Formula, Method, Remark, Estimated Tauc band gap [eV]
amorphous W38Te62, ML-r2SCAN with HSE06's shift, a learned potential made the glass; this method failed a lab check, 1.41
amorphous Ge31Te28Se41, ML-r2SCAN with HSE06's shift, a learned potential made the glass; this method failed a lab check, 0.97
amorphous Al0.63B0.37O0.719N0.521, ML-r2SCAN with HSE06's shift, a learned potential made the glass; this method failed a lab check, 4.97
amorphous 50.3SnO2-17In2O3-32.7GeO2 (mol%), ML-r2SCAN with HSE06's shift, a learned potential made the glass; this method failed a lab check, 2.48
amorphous Zr0.68Hf0.32O1.455N0.364, ML-r2SCAN with HSE06's shift, a learned potential made the glass; this method failed a lab check, 3.68
amorphous Zr0.63Si0.37O1.128N0.581, ML-r2SCAN with HSE06's shift, a learned potential made the glass; this method failed a lab check, 3.66
amorphous 61Al2O3-17Na2O-14Nb2O5-8B2O3 (mol%), ML-r2SCAN with HSE06's shift, a learned potential made the glass; this method failed a lab check, 4.68
amorphous Hf0.47Al0.28Zr0.18La0.07O0.912N0.608, ML-r2SCAN with HSE06's shift, a learned potential made the glass; this method failed a lab check, 3.53
amorphous AlO0.383N0.744, ML-r2SCAN with HSE06's shift, a learned potential made the glass; this method failed a lab check, 3.97
amorphous 68.4SiO2-19.7MgO-8.3ZnO-3.6Ga2O3 (mol%), ML-r2SCAN with HSE06's shift, a learned potential made the glass; this method failed a lab check, 5.41
amorphous As28Sb19S53, ML-r2SCAN with HSE06's shift, a learned potential made the glass; this method failed a lab check, 1.72
amorphous La47Ga26As14Se13, ML-r2SCAN with HSE06's shift, a learned potential made the glass; this method failed a lab check, 2.10